Rough figures, taken from calculations and perturbed at random

Si₂N₂O (No. 36), Ar diffusing interstitially, orthorhombic, neutral / approximate DFT (r2SCAN) / barrier to migration in the [0 0 1] direction: 0.62 eV
Ta (No. 229), vacancy-assisted diffusion of substitutional Mo on Ta sites, bcc / approximate DFT (r2SCAN) / Em (3D): 1.63 eV
BN (No. 216), Cu diffusing interstitially, zinc-blende, +1 charge state / approximate DFT (r2SCAN) / Em (3D): 0.55 eV
HfO2 (Pca21), vanadium migration by the interstitial mechanism, polar orthorhombic, charge +2, unpaired electrons: 3 / approximate DFT (r2SCAN) (remark: r2SCAN's barrier changed by +0.32 eV from the smaller supercell to the larger, so it may not be converged in the cell's size) / barrier to migration in the [0 0 1] direction: 2.41 eV
CdTe (No. 216), Ti diffusing interstitially, zinc-blende, +1 charge state, unpaired electrons: 3 / approximate DFT (r2SCAN) (remark: The search reached its limit of time before it had tried every likely hop, so a lower path is likelier than usual) / Em (3D): 0.78 eV
Ge (No. 227), Zr diffusing interstitially, diamond-cubic, +2 charge state, unpaired electrons: 2 / approximate DFT (r2SCAN) / Em (3D): 1.65 eV
SiGe (F-43m), Pt migration by the interstitial mechanism, ordered zinc-blende, charge 0 / approximate DFT (r2SCAN) / Em (3D): 0.22 eV
Rh (No. 225), B diffusing interstitially, fcc / approximate DFT (r2SCAN) / Em (3D): 2.02 eV
Ir (Fm-3m), H migration by the interstitial mechanism, fcc / approximate DFT (r2SCAN) / Em (3D): 0.04 eV
TiSi₂ (No. 70), vacancy-assisted diffusion of substitutional Ge on Si sites, C54 / approximate DFT (r2SCAN) / barrier to migration in the [3 -1 0] direction: 0.81 eV
CaF2 (Fm-3m), Pt migration by the interstitial mechanism, fluorite-type, charge 0 / approximate hybrid DFT (HSE06) / Em (3D): 0.91 eV
AlAs (No. 216), Mo diffusing interstitially, zinc-blende, neutral / approximate hybrid DFT (HSE06) (remark: At the highest saddle the closed shell isn't the lowest electronic state; If the spin changes on the way, to 4 unpaired electrons, the barrier in r2SCAN could be as low as 2.25 eV; If the spin changes on the way, to 4 unpaired electrons, the barrier in HSE06 could be as low as 2.22 eV; If the spin changes on the way, to 2 unpaired electrons, the barrier in r2SCAN in the smaller cell could be as low as 2.72 eV) / Em (3D): 3.46 eV
SiC (No. 216), Pt diffusing interstitially, 3C, neutral / approximate hybrid DFT (HSE06) / Em (3D): 2.29 eV
Cu₂O (No. 224), Zn diffusing interstitially, cuprite, neutral / approximate DFT (r2SCAN) / Em (3D): 0.8 eV
Ti (P63/mmc), In migration by the vacancy mechanism, hcp, on Ti's site, paired with a vacancy of Ti / approximate DFT (r2SCAN) / 2D migration barrier in the (0 0 1) plane: 0.47 eV
ZrO2 (P21/c), W migration by the interstitial mechanism, monoclinic, charge +6 / approximate DFT (r2SCAN) (remark: r2SCAN's barrier changed by -0.81 eV from the smaller supercell to the larger, so it may not be converged in the cell's size; The r2SCAN search in 96 sites also met a path whose top is at only about 2.0 eV) / barrier to migration in the [1 0 1] direction: 2.18 eV
WSe2 (P63/mmc), Fe migration by the interstitial mechanism, bulk 2H, charge 0, unpaired electrons: 2 / approximate DFT (r2SCAN) / 2D migration barrier in the (0 0 1) plane: 0.72 eV
LiTaO₃ (No. 161), Sb diffusing interstitially, rhombohedral, +5 charge state / approximate DFT (r2SCAN) / 2D migration barrier in the (0 0 1) plane: 4.23 eV
ZnTe (No. 216), Cl diffusing interstitially, zinc-blende, -1 charge state / approximate DFT (r2SCAN) / Em (3D): 1.23 eV
SrTiO₃ (No. 140), Ru diffusing interstitially, tetragonal, +4 charge state, unpaired electrons: 2 / approximate DFT (r2SCAN) (remark: The search reached its limit of time before it had tried every likely hop, so a lower path is likelier than usual; The test that the top is a first-order saddle didn't settle) / Em (3D): 0.34 eV
Ga₂O₃ (No. 12), Li diffusing interstitially, β-phase, +1 charge state / approximate DFT (r2SCAN) / barrier to migration in the [0 1 0] direction: 0.49 eV
ZnS (F-43m), Sb migration by the interstitial mechanism, zinc-blende, charge -1 / approximate hybrid DFT (HSE06) (remark: In r2SCAN a form with the displaced host atom further from the guest, or the host further rearranged, lies up to 0.2 eV below the lowest compact form) / Em (3D): 0.23 eV
GeO₂ (No. 136), vacancy-assisted diffusion of substitutional Y on Ge sites, rutile, -5 charge state / approximate DFT (r2SCAN) (remark: The guest and the vacancy have formal charges of one sign, so they may repel, and be kept together only by the definition) / 2D migration barrier in the (1 1 0) plane: 2.99 eV
Al₂O₃ (No. 167), N diffusing interstitially, corundum, +3 charge state / approximate hybrid DFT (HSE06) (remark: r2SCAN's barrier changed by +0.36 eV from the smaller supercell to the larger, so it may not be converged in the cell's size) / Em (3D): 3.35 eV
YOF (No. 166), vacancy-assisted diffusion of substitutional Si on Y sites, rhombohedral, -2 charge state / approximate DFT (r2SCAN) / 2D migration barrier in the (0 0 1) plane: 2.99 eV
BAs (No. 216), Al diffusing interstitially, zinc-blende, +1 charge state / approximate hybrid DFT (HSE06) (remark: In r2SCAN a form with the displaced host atom further from the guest, or the host further rearranged, lies up to 0.7 eV below the lowest compact form) / Em (3D): 0.77 eV
TiO₂ (No. 136), Cr diffusing interstitially, rutile, +3 charge state, unpaired electrons: 3 / approximate DFT (r2SCAN) (remark: By the program's test, r2SCAN's top is a crossing of two electronic states, and not a smooth saddle) / barrier to migration in the [0 0 1] direction: 1.97 eV
Si (No. 227), vacancy-assisted diffusion of substitutional In on Si sites, diamond-cubic, -1 charge state / approximate DFT (r2SCAN) (remark: In r2SCAN, at the lowest form, the triplet lies only +0.02 eV from the closed shell before it relaxes, and it has a path only in the smaller cell) / Em (3D): 2.21 eV
Si₃N₄ (No. 176), Mg diffusing interstitially, β-phase, +2 charge state / approximate DFT (r2SCAN) / barrier to migration in the [0 0 1] direction: 0.27 eV
GaAs (No. 216), Mn diffusing interstitially, zinc-blende, +1 charge state, unpaired electrons: 4 / approximate DFT (r2SCAN) / Em (3D): 0.56 eV
SnO₂ (No. 136), vacancy-assisted diffusion of substitutional Ta on Sn sites, rutile, -3 charge state / approximate DFT (r2SCAN) / barrier to migration in the [0 0 1] direction: 4 eV
InP (No. 216), Ru diffusing interstitially, zinc-blende, +1 charge state, unpaired electrons: 3 / approximate DFT (r2SCAN) (remark: The search reached its limit of time before it had tried every likely hop, so a lower path is likelier than usual) / Em (3D): 0.61 eV